Neural-network predictions for real and hypothetical materials (not simulated directly).

| compound | symmetry | functional | result |
|---|---|---|---|
| PbMoSbO4 | P42/m | ML-r2SCAN+U | mh* 2.48 mₑ |
| VCuZn6 | Amm2 | ML-DFT (r2SCAN) | modulus of rigidity 48.2 GPa |